README: all listed values are machine-learned estimates of what the stated method would give and should not be cited as calculations or measurements. Some random noise has been added.

The table lists the ML-estimated r2SCAN work of separation (relaxed separated slabs minus the joined interface, per unit area, with the impurity on its preferred side) for the Ta(110)/bixbyite-type Sc2O3(110) interface with 4.4 atoms/nm² of B (remark: not checked against measurements) as about 1.70 J/m2.
The ML-estimated r2SCAN value of the separation energy per unit area (after relaxation, impurity kept on the side that minimizes the energy) for a film of Ta(110) on Mn5Si3-type Ti5Si3(10-10) with 4.0 atoms of O per square nanometre at the interface (remark: not checked against measurements) is 3.20 J/m2.
With exchange and correlation described by ML-estimated r2SCAN+rVV10, the interfacial work of separation (both surfaces relaxed, impurity retained by the one that binds it more strongly) for a film of Sn(100) on VC(110) (rock salt structure) with H at a dose of 7.6e14 cm^-2 at the interface (remark: this method has passed no lab check, and failed one on pairs that react) is 1.1 J/m2.
Next is the La(111)/anti-rutile-type Ti2N(101) interface with a sheet density of 1.1e15 Cl atoms per cm² (remark: this method has passed no lab check, and failed one on pairs that react), where ML-estimated r2SCAN+rVV10 puts the impurity-modified work of separation at 1.2 J/m².
Applied to the Ir(111)/HfO2(111) (baddeleyite structure) interface with 8.2e14 B atoms per square centimetre (remark: this method failed a lab check: a work of adhesion's change between two substrates), ML-estimated r2SCAN+rVV10 gives the work of separation as 2.05 J/m².
With the ML-estimated r2SCAN+rVV10 functional, the work of separation (relaxed, with the impurity staying on whichever surface gives the lower energy) for an interface holding 1.1e15 atoms/cm² of Cl between Os(0001) and GeO2(110) (rutile structure) (remark: this method failed a lab check: a work of adhesion's change between two substrates) works out to 0.9 J/m2.
In ML-estimated r2SCAN+rVV10, the interfacial work of separation (both surfaces relaxed, impurity retained by the one that binds it more strongly) associated with a film of Ni(001) on RuO2(110) (rutile structure) with Ti at 7.7 atoms per nm² at the interface (remark: this method has passed no lab check, and failed one on pairs that react) is 3.1 J/m2.
For reference, the ML-estimated r2SCAN work of adhesion (energy per area to part the interface into relaxed surfaces, leaving the impurity where the energy is lower) for Cr(110) on TiB(210) (FeB structure) with 5.1 atoms/nm² of Cl trapped beneath the film (remark: not checked against measurements) is 1.2 J/m2.
We consider Ag(111) on MoO2(010) (tugarinovite structure) with C at 2/3 monolayer coverage between them (remark: not checked against measurements), for which the ML-estimated r2SCAN work of separation after relaxation is 0.1 J/m².
The ML-estimated r2SCAN prediction for the relaxed separation work of the NiAl(110)/C40-type VSi2(11-21) stack with an amount of Si equivalent to 0.45 ML between the layers (remark: not checked against measurements) is about 1.95 J/m².
Next is the La(111)/fluorite-type CaF2(110) interface with S at a dose of 1.0e15 cm^-2 (remark: not checked against measurements), where ML-estimated r2SCAN puts the relaxed work of separation (impurity left on the energetically preferred surface) at 1.1 J/m2.
When AgMg(110) in contact with aluminium diboride-type ScB2(10-11) across an interface containing F at 1/3 monolayer coverage (remark: this method has passed no lab check, and failed one on pairs that react) is treated with ML-estimated r2SCAN+rVV10, the interfacial work of separation (both surfaces relaxed, impurity retained by the one that binds it more strongly) is 1.15 J/m2.
Using ML-estimated r2SCAN, we find that the relaxed work of separation (cost per unit area of detaching the film, with the impurity on the more favourable face) for In(101) on RuSi(110) (caesium chloride structure) with N at an areal density of 2.8 nm^-2 where the two meet (remark: not checked against measurements) is about 1.2 J/m².
The work of adhesion (energy per area to part the interface into relaxed surfaces, leaving the impurity where the energy is lower) that ML-estimated r2SCAN+rVV10 assigns to the Cu(001)-on-SiO2(101) (α-cristobalite structure) interface carrying 7.3e14 Si atoms per square centimetre (remark: this method failed a lab check: a work of adhesion's change between two substrates) is 0.4 J/m2.
Note on the Cu(001)-on-Pd2Si(11-21) (Fe2P structure) interface carrying H at a dose of 3.8e14 cm^-2 (remark: this method has passed no lab check, and failed one on pairs that react): separation energy per unit area (after relaxation, impurity kept on the side that minimizes the energy) with ML-estimated r2SCAN+rVV10 is about 2.4 J/m².
Checked the ML-estimated r2SCAN+rVV10 relaxed separation work (lower of the values for leaving the impurity on the film or on the substrate) for a layer of Ir(111) on a substrate of ilmenite-type ZnTiO3(0001) with 6.8 atoms/nm² of O sandwiched between them (remark: this method failed a lab check: a work of adhesion's change between two substrates) and got 0.5 J/m².
